Values estimated by a neural network for real and hypothetical materials (not first-principles results).

* LaHfAs (space group P4/nmm): ML-DFT (r2SCAN) elastic modulus (E) 116 GPa
* Sc3NiRh2Mg3 (space group P-62m, hexagonal): ML-DFT (r2SCAN) elastic modulus (E) 75 GPa
* Nb2PdC (space group Cmcm, orthorhombic): ML-DFT (r2SCAN) elastic modulus (E) 222 GPa
* Rh2TiHg (space group I4/mmm): ML-DFT (r2SCAN) elastic modulus (E) 171 GPa
* Lu14Al2S23(S2) (space group P1, triclinic): ML-DFT (r2SCAN) elastic modulus (E) 92 GPa
* KTlSc4Te8 (space group C2/m, monoclinic): ML-DFT (r2SCAN) elastic modulus (E) 30.7 GPa
* Na3Sr7I8Br9 (space group Pca21): ML-r²SCAN+rVV10 elastic modulus (E) 25.3 GPa
* La2GeNi4Si3 (space group P-4m2, tetragonal): ML-DFT (r2SCAN) elastic modulus (E) 158 GPa